{"compound": "Lu3TaO7", "space_group": "C2, No. 5", "system": "temp. 300 K", "method": "ML-r2SCAN", "isotopically pure lattice thermal conductivity [W/(m K)]": 3.5}
{"compound": "BaSnGeP2", "space_group": "P4_2mc, No. 105", "system": "temperature: 300", "method": "ML-r2SCAN", "κ_L (avg., isotopically pure, 300 K, r2SCAN-BTE) [W/(m K)]": 1.12}
{"compound": "K4Al3InSi8O24", "space_group": "P2", "method": "ML-r2SCAN", "κ_L (avg., isotopically pure, 300 K, r2SCAN-BTE) [W/(m K)]": 4.0}
{"compound": "Ba3YInO6", "space_group": "R-3c, No. 167", "system": "temp. 300 K", "method": "ML-r2SCAN", "isotopically pure lattice thermal conductivity [W/(m K)]": 4.3}
{"compound": "Rb2MnBr6", "space_group": "Fm-3m, No. 225", "system": "temp. 300 K", "method": "ML-r²SCAN+U+rVV10", "isotopically pure lattice thermal conductivity [W/(m K)]": 0.62}
{"compound": "CaSr3Sn2", "space_group": "Pmc2_1, No. 26", "system": "temp. 300 K", "method": "ML-r2SCAN", "isotopically pure lattice thermal conductivity [W/(m K)]": 1.03}
{"compound": "BaAl2Si2O8", "space_group": "P21/c", "system": "at 300 K", "method": "ML-r2SCAN", "isotopically pure lattice thermal conductivity [W/(m K)]": 3.5}
{"compound": "Be2Ge2As3P", "space_group": "R-3", "system": "at 300 K", "method": "ML-r²SCAN+rVV10", "isotopically pure lattice thermal conductivity [W/(m K)]": 44}
{"compound": "SrCa3S4", "space_group": "P4/mmm, No. 123", "system": "temp. 300 K", "method": "ML-r²SCAN+rVV10", "isotopically pure lattice thermal conductivity [W/(m K)]": 11.4}
{"compound": "LiAgBi2Te4", "space_group": "I-4, No. 82", "system": "temperature: 300", "method": "ML-r2SCAN", "κ_L (avg., isotopically pure, 300 K, r2SCAN-BTE) [W/(m K)]": 0.64}
{"compound": "Ag2CdSiSe4", "space_group": "Pmn2_1, No. 31", "method": "ML-r²SCAN+rVV10", "κ_L (avg., isotopically pure, 300 K, r2SCAN-BTE) [W/(m K)]": 0.49}
{"compound": "NaOH", "space_group": "Cmcm, No. 63", "method": "ML-r2SCAN", "κ_L (avg., isotopically pure, 300 K, r2SCAN-BTE) [W/(m K)]": 5.4}
{"compound": "Al12Sn4Te2Se27", "space_group": "P-1, No. 2", "system": "temperature: 300", "method": "ML-r²SCAN+rVV10", "κ_L (avg., isotopically pure, 300 K, r2SCAN-BTE) [W/(m K)]": 1.36}
{"compound": "BaSr2Ca3Sn6O18", "space_group": "I-42d, No. 122", "system": "temp. 300 K", "method": "ML-r2SCAN", "isotopically pure lattice thermal conductivity [W/(m K)]": 3.08}
{"compound": "CdSO3", "space_group": "Pma2, No. 28", "system": "temp. 300 K", "method": "ML-r2SCAN", "isotopically pure lattice thermal conductivity [W/(m K)]": 1.42}
{"compound": "YLuO3", "space_group": "Pnma, No. 62", "system": "temp. 300 K", "method": "ML-r²SCAN+U", "isotopically pure lattice thermal conductivity [W/(m K)]": 1.88}
{"compound": "CdMnTe2", "space_group": "I-42d, No. 122", "system": "temp. 300 K", "method": "ML-r²SCAN+rVV10", "isotopically pure lattice thermal conductivity [W/(m K)]": 4.7}
{"compound": "Li8VO6", "space_group": "P-1, No. 2", "system": "temp. 300 K", "method": "ML-r2SCAN", "isotopically pure lattice thermal conductivity [W/(m K)]": 5.4}
{"compound": "ZnMnIn4S8", "space_group": "F-43m, No. 216", "system": "temp. 300 K", "method": "ML-r2SCAN", "isotopically pure lattice thermal conductivity [W/(m K)]": 6.6}
{"compound": "AlIn2Rh3S9", "space_group": "P-1, No. 2", "system": "temp. 300 K", "method": "ML-r2SCAN", "isotopically pure lattice thermal conductivity [W/(m K)]": 5.9}
{"compound": "SrCaMgAsP", "space_group": "Cmc2_1, No. 36", "system": "temp. 300 K", "method": "ML-r²SCAN+rVV10", "isotopically pure lattice thermal conductivity [W/(m K)]": 3.23}
{"compound": "Cs3ThTaPbS7", "space_group": "C2, No. 5", "system": "temperature: 300", "method": "ML-r²SCAN+rVV10", "κ_L (avg., isotopically pure, 300 K, r2SCAN-BTE) [W/(m K)]": 0.54}
{"compound": "Cs5Ti2Ga3Se12", "space_group": "C2/m, No. 12", "system": "temp. 300 K", "method": "ML-r²SCAN+rVV10", "isotopically pure lattice thermal conductivity [W/(m K)]": 0.42}
{"compound": "KMg2V3O12", "space_group": "C2/m, No. 12", "system": "temp. 300 K", "method": "ML-r²SCAN+U", "isotopically pure lattice thermal conductivity [W/(m K)]": 1.55}